These calculated values have been blurred a little, so none is exact

The germanium–germanium complex (Ge_Si–Ge_Si) in beta-Si3N4 (space group P6_3/m) was studied in approximate HSE06, where its transition level above valence band (0/-2) equals 5.05 eV.